According to ML-r2SCAN meta-GGA, a-SiO2/a-HfO2 (oxide layer: 75% Ce + 25% Ti) (remark: a learned potential made the glass; this method failed a lab check; the HfO2 is largely crystalline) has a threshold shift of -0.449 V. According to ML-r2SCAN meta-GGA, the (1 1 2) facet of Y3Pd4P4 (Immm) has a work function of 3.98 eV.